However they are worded, all statements below give machine-learned estimates of the named method's results, not calculations or measurements. Some random noise has been added.

Method: estimated HSE06; property: attachment energy (one extra neutral interstitial joining a neutral cluster, positive if bound); structure: the complex formed when an interstitial Sc atom joins a dopant-vacancy complex of composition As3V in silicon; value: 2.67 eV.
For the C_i defect and the Ag_Si substitutional defect on neighbouring sites in SiGe, ordered as zinc blende (the real alloy is random) (remark: all defects neutral), the defect-pair binding energy at the estimated HSE06 level of theory is 0.8 eV.
Modelling a complex of the In-on-Ge substitution and the Ti-on-Ge substitution at nearest-neighbour separation in Ge with estimated HSE06, one finds that the complex binding energy (sum of the two neutral formation energies minus that of the neutral pair) is -0.1 eV.
Estimated HSE06 puts the interstitial detachment energy (cost of moving the added interstitial far from the cluster, all species neutral) for Ti at an interstitial site trapped by a vacant site bordered by three Sb in substitutional positions in Si (Fd-3m) at 1.90 eV.
The estimated HSE06 functional places the interstitial binding energy (relative to the existing neutral cluster and a distant neutral interstitial, positive if bound) for Nb at an interstitial site attached to a monovacancy with three Si substituted in its first shell in germanium at 3.5 eV.
For interstitial Ru held at the vacancy-dopant cluster Zn4V in Ge (Fd-3m), the neutral-interstitial binding energy expected from estimated HSE06 is 2.0 eV.
Modelling one Zn atom in an interstitial position with a single Ni atom replacing Ge as its nearest neighbour in Ge with estimated HSE06, one finds that the pair binding energy (neutral charge states, negative if unbound) is about 1.9 eV.
The table lists the estimated HSE06 pair binding energy (energy of the isolated neutral defects minus that of the neutral pair) for the nearest-neighbour configuration of one N atom in place of a host Ge atom and an extra Ru atom between lattice sites in germanium as 1.81 eV.
With estimated HSE06, the pair binding strength (energy by which the neutral pair lies below its separate neutral constituents) for a pair of adjacent defects in germanium comprising Li occupying one Ge site and the In-on-Ge substitution is about 1.0 eV.
Question: For the Pd interstitial and the Al interstitial side by side in SiGe (F-43m), what is the neutral binding energy (referenced to the two isolated neutral defects, positive if pairing is favoured) in estimated HSE06? Answer: 1.58 eV.
For reference, the estimated HSE06 binding energy of the added interstitial for an extra Pt atom between lattice sites held at the Ga2V cluster in Si (remark: all defects neutral) is 4.6 eV.
